{"formula": "monoclinic HfSn₂O₆", "sg": "#14", "xc": "ML-r2SCAN+rVV10", "hole density of states mass [m_e]": 4.6}